A fitted model's guesses for known or invented materials:

We ran ML-r²SCAN on a (10-11)-oriented cadmium metasilicate surface (space group R-3) (from the bulk band edges) and found that its IP is 7.44 eV.

When a (103)-oriented NaAgSrBr4 surface (space group Imma) (from the bulk band edges) is calculated with ML-r2SCAN+rVV10, the IP is 6.39 eV.

We ran ML-r²SCAN on a (10-11)-oriented Sr4Ga13ClO23 surface (space group R3) (from the bulk band edges) and found that its IP is 7.01 eV.

We ran ML-r2SCAN+rVV10 on a (101)-oriented Pb2CdS3 surface (space group P21/m) (from the bulk band edges) and found that its IP is 4.90 eV.